Estimated by a model fitted to DFT

cubic Cu₂O (copper(I) oxide) [Pn3̄m], nitrogen incorporated on the oxygen sublattice paired with silicon incorporated on the copper sublattice (NO–SiCu) | ML-estimated DFT-HSE06 | binding energy of the complex for N_O[0] + Si_Cu[+1] -> (N_O-Si_Cu)[+1] (energy released on pairing): 0.63 eV
monoclinic HfZrO₄ (HZO) [Pc], cadmium incorporated on the hafnium sublattice paired with lithium incorporated on the hafnium sublattice (CdHf–LiHf), alloy with ordered site occupancy | ML-DFT-HSE06 | binding energy of the complex for Cd_Hf[-1] + Li_Hf[0] -> (Cd_Hf-Li_Hf)[-1] (energy released on pairing): 1.14 eV
2H-tungsten disulphide, oxygen incorporated on the sulfur sublattice paired with silicon incorporated on the tungsten sublattice (OS–SiW) | surrogate DFT-HSE06 | binding energy of the complex for O_S[0] + Si_W[0] -> (O_S-Si_W)[0] (energy released on pairing): 0.2 eV
monoclinic hafnia, copper incorporated on the hafnium sublattice paired with a lithium interstitial (Cu_Hf–Liᵢ) | ML-predicted DFT-HSE06 | binding energy of the complex for neutral defects (energy released on pairing): 5.7 eV
alpha-quartz germania, indium incorporated on the germanium sublattice paired with phosphorus incorporated on the germanium sublattice (InGe–PGe) | ML-estimated DFT-HSE06 | binding energy of the complex for In_Ge[-1] + P_Ge[+1] -> (In_Ge-P_Ge)[0] (energy released on pairing): 1.14 eV
monoclinic zirconium dioxide, nitrogen incorporated on the oxygen sublattice paired with a beryllium interstitial (N_O–Beᵢ) | ML-DFT-HSE06 | binding energy of the complex for neutral defects (energy released on pairing): 3.09 eV
GaAs (gallium(III) arsenide), indium incorporated on the gallium sublattice paired with a carbon interstitial (In_Ga–Cᵢ) | ML-DFT-HSE06 | binding energy of the complex for neutral defects (energy released on pairing): 0.17 eV
MgO (magnesia), sulfur incorporated on the oxygen sublattice paired with a lithium interstitial (S_O–Liᵢ) | ML-estimated DFT-HSE06 | binding energy of the complex for S_O[+2] + Liᵢ[+1] -> (S_O-Liᵢ)[+3] (energy released on pairing): -0.5 eV
β-gallium(III) oxide [C2/m], barium incorporated on the gallium sublattice paired with a fluorine interstitial (Ba_Ga–Fᵢ) | ML-estimated DFT-HSE06 | binding energy of the complex for neutral defects (energy released on pairing): 1.31 eV
quartz (silicon dioxide) [P3₂21], oxygen monovacancy paired with a copper interstitial (V_O–Cuᵢ) | ML-DFT-HSE06 | binding energy of the complex for V_O[0] + Cuᵢ[-1] -> (V_O-Cuᵢ)[-1] (energy released on pairing): 0.89 eV
4H-silicon carbide [P6₃mc], bismuth incorporated on the silicon sublattice paired with titanium incorporated on the silicon sublattice (BiSi–TiSi) | estimated DFT-HSE06 | binding energy of the complex for Fermi energy at mid-gap (energy released on pairing): 0.08 eV
2H-molybdenum disulphide, scandium incorporated on the molybdenum sublattice paired with interstitial sulfur (Sc_Mo–Sᵢ) | ML-DFT-HSE06 | binding energy of the complex for Fermi energy at mid-gap (energy released on pairing): 1.29 eV
ZrSiO4 [I41/amd], Mo on Zr's site next to interstitial Mn | ML-predicted DFT-HSE06 | binding energy of the complex for Mo_Zr[+2] + Mnᵢ[+3] -> (Mo_Zr-Mnᵢ)[+5] (energy released on pairing): -1.81 eV
CdTe (cadmium telluride), silicon incorporated on the cadmium sublattice paired with titanium incorporated on the cadmium sublattice (SiCd–TiCd) | ML-DFT-HSE06 | binding energy of the complex for neutral defects (energy released on pairing): 0.21 eV
GaN (gallium(III) nitride), sulfur incorporated on the nitrogen sublattice paired with a copper interstitial (S_N–Cuᵢ) | ML-predicted DFT-HSE06 | binding energy of the complex for Fermi energy at mid-gap (energy released on pairing): -0.35 eV
fluorite cerium dioxide, silicon incorporated on the oxygen sublattice paired with zirconium incorporated on the cerium sublattice (SiO–ZrCe) | ML-estimated DFT-HSE06 | binding energy of the complex for Si_O[+6] + Zr_Ce[0] -> (Si_O-Zr_Ce)[+6] (energy released on pairing): 1.03 eV
zinc-blende AlAs [F-43m], Na on Al's site next to Te on As's site | surrogate DFT-HSE06 | binding energy of the complex for Na_Al[-2] + Te_As[+1] -> (Na_Al-Te_As)[-1] (energy released on pairing): 1.03 eV
AlN (aluminum nitride), tellurium incorporated on the nitrogen sublattice paired with titanium incorporated on the aluminum sublattice (TeN–TiAl) | estimated DFT-HSE06 | binding energy of the complex for Te_N[+1] + Ti_Al[+1] -> (Te_N-Ti_Al)[+2] (energy released on pairing): -0.12 eV
CuAu-I ordered InGaAs₂, tin incorporated on the gallium sublattice paired with an oxygen interstitial (Sn_Ga–Oᵢ), alloy with ordered site occupancy | surrogate DFT-HSE06 | binding energy of the complex for neutral defects (energy released on pairing): -0.01 eV
bixbyite indium(III) oxide, chlorine incorporated on the oxygen sublattice paired with tin incorporated on the indium sublattice (ClO–SnIn) | ML-DFT-HSE06 | binding energy of the complex for Fermi energy at the conduction band edge (energy released on pairing): -0.67 eV
antiferrodistortive STO, sodium incorporated on the strontium sublattice paired with silicon incorporated on the oxygen sublattice (NaSr–SiO) | ML-estimated DFT-HSE06 | binding energy of the complex for neutral defects (energy released on pairing): 2.21 eV
hexagonal lanthana [P3̄m1], fluorine incorporated on the oxygen sublattice paired with molybdenum incorporated on the lanthanum sublattice (FO–MoLa) | estimated DFT-HSE06 | binding energy of the complex for F_O[+1] + Mo_La[0] -> (F_O-Mo_La)[+1] (energy released on pairing): 0.17 eV
CaF2 [Fm-3m], Al on Ca's site next to Si on Ca's site | ML-DFT-HSE06 | binding energy of the complex for Al_Ca[0] + Si_Ca[-2] -> (Al_Ca-Si_Ca)[-2] (energy released on pairing): 1.44 eV
Ge (germanium), substitutional sulfur paired with a manganese interstitial (S_Ge–Mnᵢ) | estimated DFT-HSE06 | binding energy of the complex for S_Ge[0] + Mnᵢ[0] -> (S_Ge-Mnᵢ)[0] (energy released on pairing): 1.31 eV